# Estimates from a network trained on simulations (not calculations)

[ML-r²SCAN] Ti3InSn3GeF25 [Pc] (remark: without LO-TO splitting): maximum zone-center phonon frequency (no LO-TO splitting) = 707 cm^-1
[ML-r²SCAN] PdRe2O8 [C2] (remark: without LO-TO splitting): maximum zone-center phonon frequency (no LO-TO splitting) = 1028 cm^-1
[ML-r²SCAN+rVV10] Al2SnS4 [Pccn] (remark: without LO-TO splitting): maximum zone-center phonon frequency (no LO-TO splitting) = 519 cm^-1
[ML-r²SCAN+U] SrCo(SeO4)2 [R-3] (remark: without LO-TO splitting): maximum zone-center phonon frequency (no LO-TO splitting) = 895 cm^-1